Machine-learning estimates, not calculations

ML-predicted HSE06 predicts that B on Sr's site next to K on Sr's site in tetragonal SrTiO3 (I4/mcm) has a neutral binding energy of 3 eV. surrogate HSE06 gives a complex of the Mn_Ga substitutional defect and the In_Ga substitutional defect at nearest-neighbour separation in zinc-blende GaAs (F-43m) a binding energy (positive if they attract) (In_Ga(0) + Mn_Ga(0) → In_Ga–Mn_Ga(0)) of 0.07 eV. ML-predicted HSE06 predicts that S on O's site next to Sc on Mg's site in rock-salt MgO has an energy released by the reaction S_O(0) + Sc_Mg(0) + e⁻ → S_O–Sc_Mg(-1) of 0.43 eV. ML-HSE06 predicts that interstitial H next to interstitial Mn in diamond-cubic Ge (Fd-3m) has a binding energy of the 0 complex of 1.63 eV. estimated HSE06 gives F at an O site beside Ba on the Ti site in rutile TiO2 a binding energy at E_F = mid-gap of 0.38 eV. ML-predicted HSE06 gives Hf on Ga's site next to S on N's site in alpha-GaN a binding energy (positive if they attract) (Fermi level at the valence band's top) of -0.75 eV. surrogate HSE06 gives the Mo_La-V_Al complex in rhombohedral perovskite LaAlO3 a charge-conserving binding energy for Mo_La(-1) + v_Al(-3) → Mo_La–v_Al(-4) of -0.17 eV. estimated HSE06 predicts that substitutional P on the O site as a nearest neighbour of a single Ni interstitial in θ-Al2O3 has a binding energy (positive if they attract) (P_O(0) + Ni_i(+1) → P_O–Ni_i(+1)) of 1.48 eV. ML-HSE06 gives the first-neighbour pair formed by an empty O lattice site and Cu at an interstitial site in α-quartz SiO2 a binding energy of the complex formed via v_O(0) + Cu_i(0) → v_O–Cu_i(0) of 1.78 eV. estimated HSE06 gives the Cd_B-Y_B pair in BN (F-43m) a binding energy of the complex formed via Cd_B(0) + Y_B(+1) → Cd_B–Y_B(+1) of 0.97 eV. ML-estimated HSE06 predicts that the Si interstitial and N occupying one Si site on neighbouring sites in silicon has a binding energy for E_F pinned at the valence band's top of 2.43 eV. surrogate HSE06 predicts that an O atom occupying a N site beside a Mn_Al substitution in wurtzite AlN has a binding energy associated with Mn_Al(0) + O_N(+1) → Mn_Al–O_N(+1) of 0.35 eV. estimated HSE06 predicts that Na at an interstitial site in the first coordination shell of the Hf-on-Si substitution in SiGe, ordered as zinc blende (the real alloy is random) has a binding energy with the Fermi level at mid-gap of 0.18 eV. surrogate HSE06 predicts that a complex of Mo substituting for Al and the As monovacancy at nearest-neighbour separation in zinc-blende AlAs (F-43m) has a binding energy (positive if they attract) (Mo_Al(0) + v_As(-1) → Mo_Al–v_As(-1)) of 1.51 eV. ML-predicted HSE06 gives P on C's site next to a vacancy of C in 4H-SiC a complex binding energy, P_C(+1) + v_C(-1) → P_C–v_C(0) of 1.39 eV. ML-HSE06 predicts that a Cu atom at an interstitial site beside Nb in place of one Hf atom in monoclinic HfO2 has a complex binding energy for total charge +1 of 0.32 eV. ML-predicted HSE06 gives the Be_La-Ga_O complex in hexagonal La2O3 (P-3m1) a binding energy associated with Be_La(-1) + Ga_O(+3) → Be_La–Ga_O(+2) of 2.83 eV. ML-estimated HSE06 predicts that the nearest-neighbour configuration of Sn substituting for Zn and Fe occupying one Zn site in wurtzite ZnO (P63mc) has a complex binding energy with E_F at the valence band's top of -0.87 eV. surrogate HSE06 gives Be on Sn's site next to a vacancy of O in rutile SnO2 (P42/mnm) a binding energy (positive if they attract) (Fermi level at the conduction band's bottom) of 2.07 eV. estimated HSE06 gives N substituting for P paired with Te substituting for P in zinc-blende InP (F-43m) a neutral binding energy of 0.11 eV. ML-predicted HSE06 gives a nearest-neighbor pair of an O_i interstitial and P replacing a N atom in β-Si3N4 an energy gain upon P_N(0) + O_i(0) → P_N–O_i(0) of 2.16 eV. ML-HSE06 gives substitutional Mo on the Ga site directly beside the Ta_Ga substitutional defect in β-Ga2O3 (C2/m) a E_B (neutral) of 0.21 eV. ML-HSE06 gives B on the Zr sublattice with a vacant O site as its nearest neighbour in HfZrO4 (Pc) (an ordered alloy) a defect-pair binding energy for B_Zr(-1) + v_O(0) → B_Zr–v_O(-1) of 0.64 eV. ML-predicted HSE06 predicts that a complex of oxygen substituting for selenium and titanium on the tungsten site in 2H-WSe2 (P63/mmc) has an association energy for O_Se(0) + Ti_W(-1) → O_Se–Ti_W(-1) of 0.39 eV.